Properties predicted by machine learning for materials that may not exist (not calculations)

ML-r2SCAN run on DyMg2Ga3 (I4/mmm) finished: formation energy = -0.40 eV per atom
ML-r2SCAN run on Hf4Al5PW9 (No. 141) finished: formation energy = -0.26 eV per atom